ML-r²SCAN gives BPtY (space group Pbca) a mean linear thermal expansion at 300 K of 8 ppm/K.

ML-r²SCAN gives the (100) Co2Nb3Ni4Rh2Zn surface (space group P4/nmm) a work function of 4.5 eV.

ML-r²SCAN gives Be3Ag4Sn2HgS10 (space group C2/c) an estimated band gap of 1.2 eV.

ML-RPBE predicts that the (110) CuGeLiS4Zn surface (space group I-4) has an adsorption energy of CO by RPBE of -0.6 eV.

ML-r²SCAN gives Ba2ErLa3Mn2S10 (space group P-1) (calculated at 300 K) an isotopically pure lattice thermal conductivity of 1.2 W/(m K).

ML-r²SCAN gives Ba2CeO6Sn (space group Fm-3m) a mean electron effective mass of 34 electron masses.

ML-HSE06 predicts that Na4CaMgWO7 (space group C2) has a formation energy of -2.2 eV per atom.

ML-r²SCAN with HSE06 band edges predicts that a vanadium atom occupying a titanium lattice site in ordered Hf0.5Ti0.5O2 (space group P-1) (remark: further charges may be stable) has a transition level above valence band (+1/0) of 2.6 eV.

ML-r²SCAN+rVV10 predicts that amorphous Te0.8Nb0.12Si0.06Ta0.02O0.83N0.83 (remark: a learned potential made the glass) has a formation energy of -0.8 eV/atom.

ML-r²SCAN+rVV10 with HSE06 band edges predicts that Co(0001) bonded to Ca-terminated CaTiO3(010) (orthorhombic perovskite type) has an electron barrier of 0.9 eV.

ML-r²SCAN+rVV10 with HSE06 band edges predicts that hexagonal MoTe2(0001) grown on trigonal Ge2As2Te5(0001) has a valence offset (film less substrate) of -0.4 eV.

ML-r²SCAN gives amorphous Mo89B11 oxide (remark: a learned potential made the glass) a static dielectric constant of 13.

ML-r²SCAN+U gives Bi2LuNi4O14Y (space group Imma) a plasma frequency of 1.2 eV.

ML-r²SCAN+rVV10 with HSE06 band edges gives Rh(111) bonded to Ta2O5(110) (B-type pentoxide type) an electron barrier of 2.1 eV.

ML-r²SCAN gives BeCd3Se4 (space group I-42m) a mean linear thermal expansion at 300 K of 6 ppm/K.

ML-r²SCAN+U predicts that CoO8V2Zn2 (space group C2/c) has an estimated band gap of 2.5 eV.